Properties predicted by machine learning for materials that may not exist.

With ML-r2SCAN+rVV10, we obtain for amorphous 46.8SiO2–36.3MgO–17B2O3 (mol%) (remark: a learned potential made the glass) a modulus of elasticity in tension of 69 GPa.
Calculations on amorphous Te85Bi11Al4 oxide with ML-r2SCAN+rVV10 (remark: a learned potential made the glass) yield a modulus of elasticity in tension of 44 GPa.
Calculations on amorphous 54Nb2O5–46Bi2O3 (mol%) with ML-r2SCAN+rVV10 (remark: a learned potential made the glass) yield a modulus of elasticity in tension of 59 GPa.
Calculations on amorphous Zr68Hf32 oxynitride with 50% N with ML-r2SCAN+rVV10 (remark: a learned potential made the glass) yield a modulus of elasticity in tension of 155 GPa.
With ML-r2SCAN+rVV10, we obtain for amorphous 62HfO2–38TiO2 (mol%) (remark: a learned potential made the glass) a modulus of elasticity in tension of 140 GPa.
Calculations on amorphous Ga92Hf8 oxide with ML-r2SCAN+rVV10 (remark: a learned potential made the glass) yield a modulus of elasticity in tension of 121 GPa.
Calculations on amorphous Ge23Sb10In41Te26 with ML-r2SCAN+rVV10 (remark: a learned potential made the glass) yield a modulus of elasticity in tension of 40 GPa.
Calculations on a-Si0.74Al0.26O0.858N0.674 with ML-r2SCAN+rVV10 (remark: a learned potential made the glass) yield a modulus of elasticity in tension of 161 GPa.
Calculations on a-Nb33Si22S45 with ML-r2SCAN+rVV10 (remark: a learned potential made the glass) yield a modulus of elasticity in tension of 74 GPa.
Calculations on amorphous 64.9HfO2–31.1Sc2O3–4.1Bi2O3 (mol%) with ML-r2SCAN+rVV10 (remark: a learned potential made the glass) yield a modulus of elasticity in tension of 137 GPa.
Calculations on amorphous Nb72La28 oxide with ML-r2SCAN+rVV10 (remark: a learned potential made the glass) yield a modulus of elasticity in tension of 72 GPa.
With ML-r2SCAN+rVV10, we obtain for a-Sb25As5Ge8Te62 (remark: a learned potential made the glass) a modulus of elasticity in tension of 21 GPa.